B5SiZr3(20-21) slab (P-62m) / an ML model of the study of adsorption in HSE06 (starting from r2SCAN's structures) / adsorption energy E_ads of CO calculated with the HSE06 hybrid functional: -1.83 eV
plutonium(110) slab (I4/mmm) / an ML model of the study of adsorption in HSE06+D4 (starting from r2SCAN's structures) / HSE06-D4 adsorption energy of OH: -1.80 eV
InRu2Si(104) slab (P4/mmm) / ML-RPBE / RPBE adsorption energy of OH: 0.10 eV
AlCo2Nd(001) slab (C2/m) / an ML model of the study of adsorption in HSE06 (starting from r2SCAN's structures) / adsorption energy E_ads of CO calculated with the HSE06 hybrid functional: -1.72 eV
Ce3Nd2In10Pd15 (R3m), (0001) surface / ML-RPBE / H adsorption energy (RPBE): -0.31 eV
C13H14O6(010) slab (P-1) / ML-r2SCAN / E_ads of NO (r2SCAN): 1.60 eV
Co2FeAs (Fm-3m), (110) surface / ML-r2SCAN / adsorption energy E_ads of H at the r2SCAN level: -0.71 eV
KNdO8S2(001) slab (P-1) / ML-r2SCAN / E_ads of CH3 (r2SCAN): 1.82 eV
Ag5MgY6(011) slab (Immm) / ML-RPBE / O adsorption energy (RPBE): -2.86 eV
KCa7Si7AtIr7 (I-4), (100) surface / ML-RPBE / H adsorption energy (RPBE): -0.53 eV
Cs4O3Zn(001) slab (P2_1/c) / ML-r2SCAN / adsorption energy E_ads of O at the r2SCAN level: 1.29 eV
Ba7Ga3O2(001) slab (I4/mmm) / ML-r2SCAN / E_ads of CO (r2SCAN): -1.24 eV